Learned estimates of DFT results for known or invented materials (not first-principles results).

- Pt3Al/amorphous ZrO2 interface, with 4.5 O/nm² at the interface: ML-r2SCAN (remark: a learned potential made the glass) unrelaxed interfacial separation energy per unit area 3.34 J m⁻²
- La8Ge10Hg8O13 [P-3m1]: ML-r2SCAN shear elastic modulus 28.6 GPa
- La2Y2SeO5 [P2/m]: ML-r2SCAN shear elastic modulus 43.2 GPa
- WSe2 [P63/mmc], Se on W's site: ML-HSE06 (remark: further charges may be stable) transition level ε(-1/0) measured from the VBM 0.84 eV
- BeGeP2 [I4_1/a], P-on-Be antisite defect (P_{Be}): ML-DD-RSH-CAM (remark: further charges may be stable) transition level ε(0/+1) measured from the VBM 1.37 eV
- CdGaAlTe4 [I-4]: ML-r2SCAN and r2SCAN+rVV10 optical dielectric constant 7.97
- PbTi2O5 [Pbam]: ML-r2SCAN effective mass of holes 1.26 m₀
- rock salt-structured LiCl (110) with a TiN (001) overlayer: ML-r2SCAN+rVV10 with HSE06 band edges n-type SBH 2.65 eV
- amorphous In26Se74 (at.%): ML-r2SCAN+rVV10 (remark: a learned potential made the glass) ΔEf -0.32 eV atom⁻¹
- TlCl (110) covered by LaOCl (001), coincidence cell 2: ML-r2SCAN+rVV10 with HSE06 band edges valence band offset Ev(LaOCl) − Ev(TlCl) -1.64 eV
- ordered Mg0.75Cd0.25S2 [R-3]: ML-HSEsol ε(0) 10.1
- 81.7HfO2-8.9P2O5-5.9Sc2O3-3.6Y2O3 glass (mol%): ML-r2SCAN with HSE06's shift (remark: a learned potential made the glass; this method failed a lab check) estimated band gap energy by the Tauc method 5.65 eV
- cubic antiperovskite Sr3BiN, (100) slab: ML-r2SCAN+rVV10 IP 2.28 eV
- CaBe2Cl6 [C2/m]: ML-r2SCAN+U+rVV10 effective mass of holes 3.07 m₀
- amorphous SnO2–SiO2–GeO2 (53 mol% SnO2, 27 mol% SiO2, 20 mol% GeO2): ML-r2SCAN+rVV10 (remark: a learned potential made the glass) Young's modulus of elasticity 84 GPa
- amorphous Ga23As26Se51 (at.%): ML-r2SCAN+D3 (remark: a learned potential made the glass) estimated band gap excluding tail states 1.70 eV
- RbTl3H4IBr3Cl4 [C2/m]: ML-r2SCAN+rVV10 conduction-band effective mass 0.75 m₀
- ordered HfGe0.25Si0.75 [P2_1/m], one germanium and one silicon atom with their lattice sites swapped, charge: 0: ML-r2SCAN ΔE for site exchange of a nearby atom pair 0.05 eV
- Sc2Ir [Fd-3m], (111) slab: ML-r2SCAN surface energy per unit area 1.47 J m⁻²
- Ta9Al6Fe3Ru2 [P4/mmm], (001) slab: ML-r2SCAN work function φ 3.91 eV
- amorphous Ga31Se69: an ML model of a learned potential ρ 4.46 g/cc
- Ni2In2C [P63/mmc], (0001) surface: an ML model of the study of adsorption in HSE06 (starting from r2SCAN's structures) C adsorption energy (HSE06) 3.82 eV
- ZnInGaO4 (IGZO) [R3m], Si on the Ga site (Si_{Ga}), at the allowed chemical potentials that minimize its formation energy: ML-r2SCAN with HSE06 band edges (remark: further charges may be stable) defect formation energy at mid-gap -0.63 eV
- GaTe monolayer in contact with Nb2CS2: ML-r2SCAN+rVV10 with HSE06 band edges (remark: this method failed a lab check) n-type SBH 1.74 eV
- InGa(PO4)2 [C2/m], Va_{In} migration, ion charge: 3, path: the easiest: ML-r2SCAN on a learned potential's paths migration barrier Em 2.14 eV
- amorphous Al0.56Si0.44O1.29N0.28: ML-HSE06 (remark: a learned potential made the glass) estimated Eg including tail states 4.59 eV
- Na4Si3Ga3O12Br [P2_1]: ML-HSE06 estimated band gap Eg 5.57 eV
- amorphous (Al2O3)0.418(SiO2)0.312(TiO2)0.27: an ML model of a learned potential ρ 2.94 g/cc
- ThTe2I2 [C2/m]: ML-r2SCAN r2SCAN-calculated ε_inf 6.07
- Sr3Ge2As4 [C2/c], (11-3) slab: ML-r2SCAN+rVV10 surface energy per unit area 0.68 J m⁻²
- LaAgZnAs2 [P2_1/m], O on the As site (O_{As}): ML-HSE06 (remark: further charges may be stable) transition level ε(-1/0) measured from the VBM 0.35 eV
- (Ce,Gd)Ox-inserted amorphous SiO2/HfO2 (inserted cations: 75% Ce, 25% Gd): ML-r2SCAN (remark: a learned potential made the glass; this method failed a lab check; the HfO2 is largely crystalline) change in threshold voltage -0.478 V